L12 VIr3
functional: ML-DFT (PBEsol)
shear modulus: 240 GPa

Rh2PdZn9 (P4/mmm)
functional: ML-r2SCAN meta-GGA
shear modulus: 47.6 GPa

Tl9GaTi3O12 (P21)
functional: ML-r2SCAN meta-GGA
shear modulus: 10.5 GPa

HoMoB4 (Pbam)
functional: ML-r2SCAN meta-GGA
shear modulus: 202 GPa

Zr3WRu4 (Pmmm)
functional: ML-r2SCAN meta-GGA
shear modulus: 81 GPa

PbY8Ta3O21 (Pmmm)
functional: ML-r2SCAN meta-GGA
shear modulus: 82 GPa

Ti2Ni2Ga (P42/mnm)
functional: ML-r2SCAN meta-GGA
shear modulus: 71 GPa

V2CSe2 (R-3m)
functional: ML-r2SCAN meta-GGA
shear modulus: 31.8 GPa

SrPt3Zn2 (P6/mmm)
functional: ML-r2SCAN meta-GGA
shear modulus: 66 GPa

NaCdVO4 (Pnma)
functional: ML-r2SCAN meta-GGA
shear modulus: 33.8 GPa

NbCoRh (Cmcm)
functional: ML-r2SCAN meta-GGA
shear modulus: 80 GPa

OCoCu (Cmcm)
functional: ML-r2SCAN meta-GGA
shear modulus: 35.2 GPa

ZnSc4Sn(AsO4)6 (Imm2)
functional: ML-r2SCAN meta-GGA
shear modulus: 63 GPa

Ba2Na6CaO12 (I-42d)
functional: ML-r2SCAN meta-GGA
shear modulus: 32.4 GPa

Ba20Ca4MgSn12 (C2/m)
functional: ML-r2SCAN meta-GGA
shear modulus: 13.6 GPa

Ag7W6 (R-3m)
functional: ML-DFT (PBEsol)
shear modulus: 65 GPa